Rough figures, taken from calculations and perturbed at random

Task: estimate the approximate HSE06 result for a nearest-neighbor pair of zirconium substituting for hafnium and titanium replacing a hafnium atom in monoclinic HfO2.
Answer: ε(0/-1) referenced to the valence band edge 3.75 eV

Task: estimate the approximate HSE06 result for a complex of a S atom occupying an O site and a H atom at an interstitial site in α-quartz SiO2 (remark: the host may rearrange around S_O–H_i(+2)).
Answer: +2/+1 thermodynamic level (from VBM) 0.04 eV

Q: What does approximate HSE06 give for Sr replacing a La atom beside Sr replacing a La atom in rhombohedral LaAlO3 (remark: the host may rearrange around Sr_La–Sr_La(+1))?
A: The position of the +1/0 level above the VBM is -0.12 eV.

Task: estimate the approximate HSE06 result for the Hf_Al-N_O pair in theta-Al2O3 in C2/m.
Answer: transition level above valence band (+1/0) 1.52 eV